Machine-learning estimates, not calculations

ScRh₃(100)/SrMoO₄(101) stack by surrogate r2SCAN+rVV10 (remark: this method failed a lab check: work of separation) => work of separation per unit area 1 J m⁻²
Ta₃Al₂C(110)/Nb₃Si₂(100) stack by surrogate r2SCAN+rVV10 => work of separation per unit area 4.2 J m⁻²
P-6m2 WN(10-10) on I-42d MgGeP2(001) by surrogate r2SCAN+rVV10 (remark: this method failed a lab check: work of separation) => work of separation per unit area 1.3 J m⁻²
ZrB₂(10-11)/ZrRu(100) stack by surrogate r2SCAN+rVV10 => work of separation per unit area 4.4 J m⁻²